{"formula": "Al(111) [Fm-3m]/MoAs(10-11) [P63mc] stack, coincidence cell 4", "xc": "ML-r²SCAN+rVV10", "remark": "this method failed a lab check", "work of separation [J/m²]": 2.54}
{"formula": "In(110) [I4/mmm]/GeSe(001) [Pnma] stack", "xc": "ML-r²SCAN+rVV10", "remark": "this method failed a lab check", "work of separation [J/m²]": 0.56}